Rough figures, taken from calculations and perturbed at random

approximate HSE06 gives a pair made of a S substitutional on O and a La substitutional on Hf in monoclinic hafnia (P21/c) (remark: La_Hf–S_O(+5) may not be converged; the host may rearrange around La_Hf–S_O(+5); the host may rearrange around S_O(+6); S_O(+6) may not be converged; a level of La_Hf–S_O may be missing) a binding energy (positive if they attract) (La_Hf(-1) + S_O(+6) → La_Hf–S_O(+5)) of 1.52 eV.